Estimated by a model fitted to DFT

sapphire (alumina), La-Cu pair (LaAl–CuAl) by ML-HSE06 => binding energy (positive if they attract) (Fermi level at the valence band's top) 0.06 eV
A-lanthanum oxide, Y-Ti pair (YLa–TiLa) by estimated HSE06 => binding energy (positive if they attract) (Ti_La(+1) + Y_La(+1) → Ti_La–Y_La(+2)) 0.21 eV